Estimates, from a fitted model

ML-estimated band gap [electronvolts]:
As0.04In1.96HgS4 1.88
HPb3Br7 3.55
Ge0.2Se0.8 1.78
BSbSe4 1.55
Mg0.7Cu2SnHg0.3S4 1.32
KSb2B3S10 2.51
Cu0.105Ag0.315Bi2Se3 0.63
Rb3BaTm3Sc2S10 2.81
Y4Te3O4 1.30
PAuO4 2.65
ZnAgAsS4 2.11
Ba2Ga2B4O11 (No. 15) 4.56
K2GdGeTe5 1.06
La3WS6Cl3 (No. 176) 2.31
MnP2 (No. 58) 0.42
Fe2Sb0.6As1.4O5 2.06
K2SiCl6 5.40
Rb4PbI6 3.24
Ba0.04Sr2.96SiO (Pnma) 0.85
Tm2CoIrO6 0.63
NaEr2Ag3S5 2.35
Li0.27Lu2H0.03O2.92 5.69
TaCd2N3 1.94
CrAs0.05P0.95O4 3.39